Every entry in this file is a machine-learned estimate of what the listed functional would return, not a calculated or measured result. Some random noise has been added.

ML-estimated HSE06 | silicon containing a single Au interstitial attached to a monovacancy with three S substituted in its first shell | trapping energy (energy released when the neutral cluster binds one more neutral interstitial) | about 3.12 eV
ML-estimated HSE06 defect-defect binding energy for Au on the Ge sublattice directly beside F substituting for Ge in SiGe, ordered as zinc blende (the real alloy is random) (remark: all defects neutral): 1.7 eV.
We consider a single O interstitial trapped by a vacant site bordered by three Bi in substitutional positions in Si (remark: all defects neutral), for which the ML-estimated HSE06 interstitial trapping energy is 1.3 eV.
Our ML-estimated HSE06 estimate of the association energy (energy released on pairing, with all species neutral) for a complex of a single Mg atom replacing Ge and Hf at an interstitial site at nearest-neighbour separation in SiGe, ordered as zinc blende (the real alloy is random) is 2.6 eV.
ML-estimated HSE06 | the nearest-neighbour configuration of the W-on-Si substitution and Mn occupying one Si site in SiGe, ordered as zinc blende (the real alloy is random) | neutral-state binding energy | about 0.4 eV
ML-estimated HSE06 | silicon containing a single Mo interstitial attached to a cluster of one Te substituted next to a vacancy | interstitial trapping energy (energy before capture minus energy after, neutral charge states throughout) | about 2.76 eV
When a complex of Sr occupying one Ge site and Sc at an interstitial site at nearest-neighbour separation in SiGe, ordered as zinc blende (the real alloy is random) is treated with ML-estimated HSE06, the pair binding energy (neutral charge states, negative if unbound) is 3.1 eV.
With the ML-estimated HSE06 functional, the full dissociation energy (cost of separating the cluster into a vacancy and individual dopants, all neutral) for a vacant site bordered by two Ga and two Bi in substitutional positions in silicon works out to 6.5 eV.
Property: defect-pair binding energy (all species neutral, positive for attraction); system: the first-neighbour pair formed by interstitial N and an extra Ni atom between lattice sites in SiGe; ML-estimated HSE06 value: 1.5 eV.
Within ML-estimated HSE06, the neutral-pair binding energy for Si (Fd-3m) with the H interstitial sitting right next to a single Zn interstitial comes to 1.0 eV.
Within the ML-estimated HSE06 approximation, the cluster binding energy (isolated neutral vacancy and dopants minus the neutral cluster) for a vacancy decorated with three P and one Mg on adjacent substitutional sites in germanium takes the value about 6.3 eV.
For the pair binding strength (energy by which the neutral pair lies below its separate neutral constituents) of a single In atom replacing Si directly beside substitutional Cd on the Si site in SiGe, ordered as zinc blende (the real alloy is random), ML-estimated HSE06 yields 0.5 eV.
For Hf at an interstitial site with a single B atom replacing Ge as its nearest neighbour in SiGe, ordered as zinc blende (the real alloy is random) (remark: all defects neutral), the ML-estimated HSE06 defect-defect binding energy is 1.5 eV.
ML-estimated HSE06 pair stabilization energy (energy saved by combining two neutral defects into a neutral complex) for the N_i defect immediately neighbouring a single Au interstitial in SiGe (F-43m): about 1.7 eV.
